Estimates, from a fitted model

Table. ML-estimated bulk modulus [GPa].
GaAsSe (space group P4/nmm) is 37
CaRu₄P₁₂ (calcium ruthenium phosphide) is 170
intermetallic In₀.₆₉₂Pd₀.₈₄₈Au₀.₄₄₆₂Ag₀.₀₁₃₈ is 130
BaB2 is 65
BaAsCuF is 63
GdB₀.₃₃Sb₀.₁₁Pd₃ is 140
intermetallic SmIn₇Pt₂ is 80
intermetallic PtMgBi is 100
Al0.21Pt3.79 is 280
Cu2MoAs4O15 is 48
Mo₇C₃ (molybdenum carbide) is 310
GdCrTeO6 is 150
Nb₂Fe₄S₉ (niobium iron sulfide) is 54
HfH₂C₂O₆ is 42
Dy₂WO₆ (dysprosium tungsten oxide) is 160
Ga0.2Al0.8Se is 30
Ce2.08Pt1.92 is 90
Mn2SPb2O9 is 61
InSeH2C3 is 13
Ir0.26Re0.74 is 360
Sm₂Ga₂As₂O₁₁ is 130
Eu₂MnAs₂ (europium manganese arsenide) is 46
Na₃Sr₃AgS₅ (sodium strontium silver sulfide) is 44
intermetallic SrYbSn₃ (space group Cmce) is 42
Li₂H₆PSBr₃O₄ is 16
Cu2Ag2S3 is 73
BaYbC₄N₇ is 59
CsAs3 is 12
Ni₀.₁Co₀.₉H₂O₂ is 58
Ta₂InO (tantalum indium oxide) is 180
ErFe₂PC is 150
Nd2Al3Cr4C3 (space group C2/c) is 120